Calculated results with some random noise added

compound & symmetry & system & theory & result \\
\hline
HfZrO4 & Pc & W_Hf-H_i pair, an ordered alloy & approximate HSE06 & (+1/0) level measured from the valence band maximum 4.36 eV \\
bixbyite Y2O3 & - & first-neighbour pair formed by the H_i defect and one Si atom in place of a host Y atom & approximate HSE06 & energy of the +2/0 transition above the valence band top 4.02 eV \\
hexagonal La2O3 & - & Zr on La's site next to a vacancy of O & approximate HSE06 & position of the -2/-3 level above the VBM 4.77 eV \\
zinc-blende InP & F-43m & Cd_In-Cd_In pair & approximate HSE06 & transition level for -1/-2 relative to the VBM 0.26 eV \\